Mg14Pd3Rh4 (F-43m, #216) was studied in ML-r2SCAN, where its formation energy per atom equals -0.44 eV/atom.

CaTiO3/LaAl0.5Y0.5O3 on PbZrO3(001) was studied in an ML model of a dielectric-dependent hybrid + SOC (remark: this method failed a lab check), where its conduction band step from CaTiO3 to LaAl0.5Y0.5O3 equals 2.79 eV.

Within ML-RPBE, the (100) surface of CuRh2O4 (Fd-3m) is found to have a sulfur adsorption energy calculated with the RPBE functional of -0.54 eV.

A vacancy on the Si sublattice in PtSiSb (Pbca, #61) (optimal growth conditions for forming the defect) was studied in ML-r²SCAN with HSE06 band edges (remark: further charges may be stable), where its ΔHf (EF = E_VBM + Eg/2) equals 2.38 eV.

Within ML-r²SCAN with HSE06 band edges, a Tm self-interstitial in BaTm2ZnO5 (Pnma, #62) (optimal growth conditions for forming the defect) (remark: further charges may be stable) is found to have a ΔHf (EF = E_VBM + Eg/2) of 5.11 eV.

In0.625Al0.375As0.6875Sb0.3125/AlSb on GaSb(110) was studied in ML-HSE06 + SOC (remark: this method failed a lab check), where its conduction band step from In0.625Al0.375As0.6875Sb0.3125 to AlSb equals 0.87 eV.

Within ML-r²SCAN+rVV10, amorphous silicon-carbon-hydrogen (26 at.% Si, 45 at.% C and 29 at.% H, ρ = 3.063 g/cm³) (remark: a learned potential made the glass) is found to have an E_form of 0.18 eV/atom.

Within ML-r²SCAN+rVV10 with HSE06 band edges, KMgF3(110) covered by Rh(111) is found to have a Schottky barrier to the conduction band of 3.83 eV.

Within ML-r²SCAN+rVV10, Fm-3m Ac(100) on a Fm-3m Sn(100) substrate (remark: this method failed a lab check) is found to have a work of separation per unit area of 1.91 J/m².

Cu2SnSiAs4 (I-4, #82) was studied in ML-r²SCAN+rVV10, where its incompressibility equals 78 GPa.

Within ML-HSE06, BaMn2SnCl8 (P-1) is found to have a high-frequency relative permittivity of 3.33.

Fm-3m Ni(111) on a Fd-3m ScNi2(111) substrate was studied in ML-r²SCAN+rVV10 (remark: this method failed a lab check), where its work of separation per unit area equals 4.60 J/m².